At the ML-r²SCAN+rVV10 level, BiCa2As2 [P4/mbm, No. 127] shows a lowest-energy plasmon of 14 eV.
At the ML-DFT-r2SCAN level, FeNi5Ca6 [Immm, No. 71] shows a lowest-energy plasmon of 9 eV.
According to ML-DFT-r2SCAN, AgMgBaTe2 [Imm2, No. 44] has a lowest-energy plasmon of 10 eV.
At the ML-DFT-r2SCAN level, Li3PdSc3 [C2/m, No. 12] shows a lowest-energy plasmon of 11 eV.